{"formula": "Sn4Sb2O", "sg": "I4/mmm", "xc": "ML-r²SCAN", "transverse sound speed [km/s]": 1.81}